According to ML-DFT-r2SCAN, a Se₄NiO₈(100) slab (F4̄3m) has a VBM depth below vacuum of 5.97 eV.